| Compound | Theory | Shortest distance across the interface [angstrom] |
|---|---|---|
| Ba2OTe(001) on a SiC(110) (F-43m) substrate | ML-r²SCAN+rVV10 | 2.6 |
| InGaSb2(100) [zincblende (110)] on a HoAs(100) substrate | ML-r²SCAN+rVV10 | 2.7 |
| NiMnSb(111) on an AuI(001) substrate | ML-r²SCAN+rVV10 | 2.7 |
| P63/mmc Dy(0001) on Cmc21 MoP2(021) | ML-r²SCAN+rVV10 | 2.7 |
| Pd(110) on a KZnF3(110) substrate | ML-r²SCAN+rVV10 | 2.2 |
| BaSrTi2O6(100) [perovskite (110)] on a Cu2SnTe3(010) substrate | ML-r²SCAN+rVV10 | 2.0 |
| ZnPtF6(01-12) on a LiCoO2(0001) substrate | ML-r²SCAN+rVV10 | 1.8 |
| TiN(100) on a GaAs(110) substrate | ML-r²SCAN+rVV10 | 2.8 |
| RbHoS2(11-20) on a Ru(0001) substrate | ML-r²SCAN+rVV10 | 2.4 |
| P63/mmc Ta2GaC(0001) on P42/mnm TiO2(100) | ML-r²SCAN+rVV10 | 2.0 |
| I4/mmm In(001) on C2/m Lu2Si2O7(010) | ML-r²SCAN+rVV10 | 2.3 |
| Cu(111) on a HfSiO4(101) substrate | ML-r²SCAN+rVV10 | 2.2 |
| SrHg(111) on a ZnSe(110) substrate | ML-r²SCAN+rVV10 | 2.8 |
| YPt2(110) on an AgGaTe2(101) substrate | ML-r²SCAN+rVV10 | 2.5 |
| Ag2BaSnS4(001) on a LaSeF(10-12) substrate, coincidence cell 2 | ML-r²SCAN+rVV10 | 2.5 |
| InSe(0001) (P-6m2) on a TaN(10-10) (P-6m2) substrate | ML-r²SCAN+rVV10 | 3.3 |
| YSi(111) on a FePd(100) substrate | ML-r²SCAN+rVV10 | 2.4 |
| ZrN(100) on a SrZnO2(100) substrate, coincidence cell 2 | ML-r²SCAN+rVV10 | 2.1 |
| TaNi3(100) on a cubic ZrO2(110) substrate | ML-r²SCAN+rVV10 | 1.9 |
| Bi3Se4(0001) on a Be2C(111) substrate | ML-r²SCAN+rVV10 | 2.5 |
| Cu2GeS3(010) on a Ca2Nb2O7(110) substrate | ML-r²SCAN+rVV10 | 1.8 |
| Pnma InSbS3(001) on I-42d CuGaS2(110) | ML-r²SCAN+rVV10 | 2.3 |
| Ti(0001) on a BaO(100) substrate | ML-r²SCAN+rVV10 | 1.9 |
| Fm-3m AgCl(100) on Fm-3m PbTe(110) | ML-r²SCAN+rVV10 | 2.8 |